These calculated values have been blurred a little, so none is exact.

Q: What is the approximate HSE06 metastable E_CBM - E(0/+) for N on O's site next to Si on Hf's site in HfO2 (Pca21)? A: about 3.57 eV.
The minimum computed energy of the pair at 4.31 Å relative to the pair at its shortest separation (total charge +1) for Y on Zr's site next to a vacancy of O in monoclinic ZrO2 (P21/c), according to approximate r2SCAN, is 0.4 eV.
Within the approximate r2SCAN with HSE06 band edges approximation, the p-type Schottky barrier for V2C on 6H-SiC(000-1) (remark: this method failed its lab check) takes the value about 2.1 eV.
Applied to the B-O pair (BSi–ON) in beta-trisilicon tetranitride (P6₃/m) (remark: the host may rearrange around O_N(0)), approximate HSE06 gives the pairing energy (positive if bound) for neutral pair from neutral constituents as about 5.39 eV.
Here the dopant segregation energy referenced to the bulk for S in a void of the film (site 1, with 2 Ti, 3 Ge and 2 Si as neighbours) at a contact of amorphous Ti0.62(Si,Ge)0.38 on Si0.5Ge0.5, sample 3 is given by approximate r2SCAN (VASP, relaxed) as about -1.2 eV.
The work of separation that approximate r2SCAN+rVV10 assigns to Pm-3m RuAl(111) on Pnma CuSbS2(001) (remark: this method failed a lab check: work of separation) is 2.91 J/m².
The approximate r2SCAN (VASP, relaxed) result for the dopant segregation energy referenced to the bulk of an atom of antimony inserted among 4 Zr and 5 Si neighbours in a void of the amorphous Zr₀.₅₀Si₀.₅₀ contact film on Si (sample no. 2, site no. 2) is about -0.84 eV.
Density functional theory with approximate PBE0 puts the E(−/0) - E_VBM for the Be-Ca pair (BeAl–CaAl) in wurtzite aluminium nitride at about 1.70 eV.
For vacancy-mediated Fe diffusion on the Al sublattice in θ-aluminium oxide (3- charge state, unpaired electrons: 5), approximate HSE06 gives the Em along [0 1 0] as 2.9 eV.
Note on a SnS₂/GeI₂ heterobilayer: barrier height for electrons going from the bottom layer to the top layer with approximate r2SCAN+rVV10 with HSE06 band edges is about -1.40 eV.
Approximate r2SCAN+rVV10 with HSE06 band edges p-type Schottky barrier for a Cd(0001) (P6₃/mmc)/AgAlS₂(110) (I4̄2d) stack (remark: this method failed a lab check: a barrier's change between two metals on one substrate): about 2.2 eV.
The entry for vacancy-mediated W diffusion on the Ni sublattice in orthorhombic nickel monosilicide records the approximate r2SCAN Em (3D, upper bound) as 2.55 eV.
For the Li-Li pair (LiZn–LiZn) in monoclinic indium gallium zinc oxide (P2/m, chemically ordered alloy), the pairing energy (positive if bound) for Li_Zn (q = -1) + Li_Zn (q = 0) -> (Li_Zn–Li_Zn) (q = -1) expected from approximate PBE0 is about 0.2 eV.
